According to ML-r²SCAN, over all directions, Ba8 O47 S1 Si16 Sr8 (space group #2) has an effective mass of electrons of 0.5 mₑ.

According to ML-r2SCAN, Cd1 F6 Sn1 (space group #148) has an effective mass of electrons of 0.6 mₑ.

According to ML-r²SCAN+rVV10, Bi2 O6 Zn1 Zr1 (space group #7) has an effective mass of electrons of 0.7 mₑ.

According to ML-r²SCAN+rVV10, As1 F4 H1 (space group #18) has an effective mass of electrons of 2.1 mₑ.

At the ML-r²SCAN+rVV10 level, K8As2Te (space group Immm) shows an effective mass of electrons of 0.22 mₑ.

According to ML-r²SCAN+rVV10, Cu2 Rb2 Ru1 Te10 W2 (space group #7) has an effective mass of electrons of 1.4 mₑ.

According to ML-r²SCAN+U, Ba1 Br4 Co1 (space group #141) has an effective mass of electrons of 23 mₑ.

At the ML-r²SCAN+rVV10 level, Br6 Cd1 Ni2 (space group #162) shows an effective mass of electrons of 6 mₑ.

According to ML-r2SCAN, Al3 Er12 O27 S9 Sc1 Si6 (space group #141) has an effective mass of electrons of 1.7 mₑ.

At the ML-r2SCAN level, B2 H3 N1 O3 (space group #1) shows an effective mass of electrons of 0.7 mₑ.

At the ML-r²SCAN+rVV10 level, Ag1 Cs3 Ge3 S8 (space group #125) shows an effective mass of electrons of 0.7 mₑ.

According to ML-r²SCAN+rVV10, Mg1 O3 Si1 (space group #61) has an effective mass of electrons of 0.4 mₑ.

According to ML-r²SCAN+rVV10, without spin-orbit coupling, over all directions, Ca1 O9 Ra2 Ti3 (space group #123) has an effective mass of electrons of 0.7 mₑ.

At the ML-r²SCAN+rVV10 level, C12H9N5PtS2 (space group #2) shows an effective mass of electrons of 4 mₑ.

According to ML-r²SCAN+U, LiTlMn3O8 (space group P3m1) has an effective mass of electrons of 1.1 mₑ.

According to ML-r²SCAN+U, Cu1 Ni9 O10 (space group #2) has an effective mass of electrons of 6 mₑ.

According to ML-r²SCAN+rVV10, C8H3B2Br4MnO3 (space group P-1) has an effective mass of electrons of 12 mₑ.

According to ML-r2SCAN, Ca1 Ge2 Rb4 S8 Zn1 (space group #163) has an effective mass of electrons of 0.5 mₑ.

At the ML-r2SCAN level, Au1 Mn1 O6 Pt1 (space group #15) shows an effective mass of electrons of 1.4 mₑ.

At the ML-r²SCAN, without spin-orbit coupling, over all directions level, C4 Ga4 Ge1 (space group #186) shows an effective mass of electrons of 0.23 mₑ.

At the ML-r2SCAN level, Cs2 F4 Np1 O2 (space group #12) shows an effective mass of electrons of 24 mₑ.

According to ML-r2SCAN, Hf2 Nb2 O13 Sn4 (space group #5) has an effective mass of electrons of 1.7 mₑ.

According to ML-r2SCAN, SrCuP4O12 (space group C2/c) has an effective mass of electrons of 39 mₑ.

According to ML-HSE06 with spin-orbit coupling where it matters, over all directions, S3 Si1 Sr1 (space group #14) has an effective mass of electrons of 1.2 mₑ.